Approximate values from a learned model (not first-principles results)

We ran an ML model of a learned potential on a-Si0.56Al0.4La0.04O1.78 and found that its ρ_mass is 2.6 g/cm3.

When K2CuHf in Cmcm is calculated with ML-DFT-r2SCAN, the electronic contribution to the dielectric constant from r2SCAN is 8.